Calculated results with some random noise added

When a defect pair of antisite zinc on the gallium sublattice and a vacant indium site (Zn_{Ga}–Va_{In}) in indium gallium zinc oxide (InGaZnO4) in No. 10 (an ordered alloy) is calculated with approximate HSE06 (remark: Zn_Ga–v_In(0) can rearrange into a lower defect; the host may rearrange around Zn_Ga–v_In(0); the host may rearrange around Zn_Ga–v_In(-1); Zn_Ga–v_In can rearrange into a lower defect), the transition level ε(−/0) measured from the VBM is 1.4 eV.

We ran approximate HSE06 on a defect pair of a vacant selenium site and interstitial hydrogen (Va_{Se}–H_{i}) in zinc-blende ZnSe in No. 216 and found that its pairing energy (> 0 is attractive) for Va_{Se}^0 + H_{i}^+ → (Va_{Se}–H_{i})^+ is 2.12 eV.

When diffusion of interstitial zinc in carbon (C) in No. 227 (diamond-cubic, doubly positive) is calculated with approximate r²SCAN, the three-dimensional migration energy is 1.2 eV.

We ran approximate HSE06 on a defect pair of a strontium atom occupying a hafnium lattice site and a zirconium atom occupying a hafnium lattice site (Sr_{Hf}–Zr_{Hf}) in o-hafnium(IV) oxide in No. 29 (remark: the host may rearrange around Sr_Hf–Zr_Hf(+1)) and found that its transition level ε(0/+) measured down from the CBM is 5.16 eV.

We ran approximate HSE06 on a defect pair of antisite silicon on the hafnium sublattice and a titanium atom occupying a hafnium lattice site (Si_{Hf}–Ti_{Hf}) in zircon-type hafnium(IV) silicate and found that its pairing energy (> 0 is attractive) for neutral pair from neutral constituents is 0.06 eV.

We ran approximate HSE06 on a defect pair of a beryllium atom occupying a boron lattice site and a carbon atom occupying a nitrogen lattice site (Be_{B}–C_{N}) in hexagonal boron nitride and found that its transition level ε(2−/−) measured from the VBM is 3.2 eV.

When a defect pair of a magnesium atom occupying a copper lattice site and a sodium atom occupying a copper lattice site (Mg_{Cu}–Na_{Cu}) in red copper oxide (Cu2O) in No. 224 is calculated with approximate HSE06, the pairing energy (> 0 is attractive) for Mg_{Cu}^+ + Na_{Cu}^0 → (Mg_{Cu}–Na_{Cu})^+ is 0.72 eV.

We ran approximate HSE06 on a defect pair of a germanium atom occupying a gallium lattice site and an indium atom occupying a gallium lattice site (Ge_{Ga}–In_{Ga}) in β-gallium sesquioxide and found that its pairing energy (> 0 is attractive) for Ge_{Ga}^+ + In_{Ga}^0 → (Ge_{Ga}–In_{Ga})^+ is -0.14 eV.

We ran approximate HSE06 on a defect pair of an oxygen atom occupying a nitrogen lattice site and a nitrogen interstitial (O_{N}–N_{i}) in wurtzite aluminium nitride (remark: O_N–N_i(+2) is lower with its parts further apart; the host may rearrange around O_N–N_i(+2); the host may rearrange around O_N–N_i(+1)) and found that its transition level ε(+/2+) measured from the VBM is 0.6 eV.

We ran approximate HSE06 on As on N's site next to Li on Ga's site in wurtzite GaN in P63mc (remark: As_N–Li_Ga can rearrange into a lower defect) and found that its pairing energy (> 0 is attractive) for As_{N}^0 + Li_{Ga}^- → (As_{N}–Li_{Ga})^- is 1.64 eV.

When Sn migration by the interstitial mechanism in SrTiO3 in I4/mcm (tetragonal, charge +4) is calculated with approximate r²SCAN, the three-dimensional migration energy is 2.44 eV.

When Si on C's site next to interstitial H in 4H-SiC in P63mc is calculated with approximate HSE06, the pairing energy (> 0 is attractive) for E_F at the CBM is 0.4 eV.

When a defect pair of antisite phosphorus on the indium sublattice and a sulfur atom occupying a phosphorus lattice site (P_{In}–S_{P}) in zinc-blende indium monophosphide is calculated with approximate HSE06, the pairing energy (> 0 is attractive) for E_F at the VBM is -1.43 eV.

We ran approximate HSE06 on a defect pair of a calcium atom occupying an aluminum lattice site and a silicon atom occupying an aluminum lattice site (Ca_{Al}–Si_{Al}) in α-aluminum(III) oxide in No. 167 and found that its transition level ε(+/2+) measured from the VBM is 0.33 eV.

When a defect pair of a niobium atom occupying a zirconium lattice site and an oxygen interstitial (Nb_{Zr}–O_{i}) in m-zirconium(IV) oxide is calculated with approximate HSE06, the pairing energy (> 0 is attractive) for Nb_{Zr}^+ + O_{i}^+ → (Nb_{Zr}–O_{i})^2+ is -0.08 eV.

When a defect pair of an arsenic atom occupying a silicon lattice site and a vacant oxygen site (As_{Si}–Va_{O}) in α-quartz silicon(IV) oxide is calculated with approximate HSE06 (remark: the host may rearrange around As_Si–v_O(+2); As_Si–v_O(+2) may not be converged; the host may rearrange around As_Si–v_O(+1)), the transition level ε(+/2+) measured from the VBM is 0.45 eV.

When a defect pair of a lanthanum atom occupying a hafnium lattice site and a tungsten atom occupying a hafnium lattice site (La_{Hf}–W_{Hf}) in ordered Hf0.5Zr0.5O2 in No. 7 (an ordered alloy) is calculated with approximate HSE06 (remark: some electrons of La_Hf–W_Hf(-4) may be the host's own), the transition level ε(4−/2−) measured from the VBM is 4.86 eV.

We ran approximate HSE06 on Ca on La's site next to F on O's site in rhombohedral LaAlO3 in R-3c and found that its transition level ε(0/+) measured from the VBM is 0.3 eV.

We ran approximate HSE06 on a defect pair of a nitrogen atom occupying an oxygen lattice site and a strontium atom occupying a lanthanum lattice site (N_{O}–Sr_{La}) in hexagonal lanthanum sesquioxide in No. 164 (remark: the host may rearrange around N_O–Sr_La(+2)) and found that its transition level ε(2+/3+) measured from the VBM is 1.94 eV.

When a defect pair of a tin atom occupying a zinc lattice site and a tin atom occupying a zinc lattice site (Sn_{Zn}–Sn_{Zn}) in wurtzite zinc monoxide is calculated with approximate HSE06 (remark: Sn_Zn–Sn_Zn(+4) may not be converged), the transition level ε(2+/4+) measured down from the CBM is 1.62 eV.

When S migration by the interstitial mechanism in Sc2O3 in Ia-3 (bixbyite, charge +2) is calculated with approximate r²SCAN, the three-dimensional migration energy is 1.32 eV.

When a defect pair of a nitrogen atom occupying an arsenic lattice site and a vacant gallium site (N_{As}–Va_{Ga}) in cubic gallium monoarsenide is calculated with approximate HSE06, the transition level ε(2−/−) measured from the VBM is 1.03 eV.

When S on Si's site next to interstitial Ni in diamond cubic Si in Fd-3m is calculated with approximate HSE06 (remark: S_Si–Ni_i(-1) has rearranged away from the named sites), the transition level ε(−/0) measured from the VBM is 0.65 eV.

We ran approximate HSE06 on a defect pair of an aluminum atom occupying a silicon lattice site and an aluminum atom occupying a silicon lattice site (Al_{Si}–Al_{Si}) in zirconium(IV) silicate (ZrSiO4) in No. 141 and found that its transition level ε(2−/0) measured from the VBM is 0.92 eV.

When diffusion of interstitial oxygen in columbium (Nb) in No. 229 (bcc) is calculated with approximate r²SCAN, the three-dimensional migration energy is 1.47 eV.

We ran approximate r²SCAN on diffusion of interstitial gallium in diindium trioxide (In2O3) in No. 206 (bixbyite, triply positive) and found that its three-dimensional migration energy is 0.63 eV.

We ran approximate HSE06 on a defect pair of an aluminum atom occupying an yttrium lattice site and a zirconium atom occupying an yttrium lattice site (Al_{Y}–Zr_{Y}) in C-type yttrium sesquioxide and found that its pairing energy (> 0 is attractive) for neutral pair from neutral constituents is -0.14 eV.

We ran approximate r²SCAN on F migration by the vacancy mechanism in GeO2 in P42/mnm (rutile, on O's site, paired with a vacancy of O, charge +1) and found that its three-dimensional migration energy is 3.28 eV.

When diffusion of interstitial antimony in yttrium oxide fluoride (YOF) in No. 166 (rhombohedral, singly negative) is calculated with approximate r²SCAN (remark: In r2SCAN the search met a form with two or more host atoms on other elements' sites, 1.8 eV under the path's top), the migration energy for two-dimensional diffusion in the (0 0 1) plane is 1.66 eV.

We ran approximate HSE06 on a defect pair of a vacant nitrogen site and interstitial hydrogen (Va_{N}–H_{i}) in β-trisilicon tetranitride in No. 176 (remark: the host may rearrange around v_N–H_i(0)) and found that its transition level ε(2−/0) measured from the VBM is 4.11 eV.